ML estimates for possibly hypothetical materials (not calculations):

ML-r2SCAN run on As2 Cr1 Hf1 Zn2 (space group P-6m2, #187) finished: estimated bandgap energy = 0.00 eV
ML-r2SCAN+rVV10 on a learned potential's paths run on Cd1 Cu2 Ge1 Te4 (space group I-42m, #121), migration of the Cu interstitial, path: the easiest finished: migration energy barrier = 0.23 eV
ML-HSE06 run on diholmium trisulfide (space group Pnma, #62) (remark: 4f levels left out) finished: estimated bandgap energy = 1.26 eV
ML-HSE06 with spin–orbit coupling run on In0.625Al0.375As0.5P0.5/Al0.1875Ga0.8125P0.5Sb0.5 interface (substrate: InP(110)) (remark: this method failed a lab check) finished: Ec(Al0.1875Ga0.8125P0.5Sb0.5) - Ec(In0.625Al0.375As0.5P0.5) = 0.22 eV
an ML model of the study of a defect (r2SCAN, against HSE06's band edges) run on Ag2Ga2SeS3 (space group C2), Mo on Ga's site (remark: further charges may be stable) finished: ΔHf of the defect at EF = E_VBM + Eg/2 in its most favorable growth limit = 1.78 eV
ML-r2SCAN+U run on Ag2 Br6 Ca1 Co1 (space group P21/c, #14) finished: effective mass of holes = 2.64 m_0
ML-r2SCAN run on Ir1 Ni2 Zn3 (space group P-3m1, #164) finished: ħω_p = 4.96 eV
ML-HSE06 run on Sm(OH)2Cl (space group P21/m) (remark: 4f levels left out) finished: estimated bandgap energy = 6.23 eV
ML-r2SCAN+rVV10 run on NiTe2(0001)/LaNbO4(110) interface, coincidence cell 3 (remark: this method failed a lab check) finished: interface separation energy = 0.37 J m⁻²
ML-r2SCAN with HSE06's shift run on amorphous Al74Sr19Y7 oxynitride with 77% N (remark: a learned potential made the glass; this method failed a lab check) finished: estimated Tauc band gap = 3.57 eV
ML-HSE06 run on Gd1 Lu3 O16 P4 (space group I41/a, #88) finished: estimated bandgap energy = 7.33 eV
ML-r2SCAN run on Ca2 K3 O6 Rh1 (space group C2/m, #12) finished: E_form = -1.94 eV atom⁻¹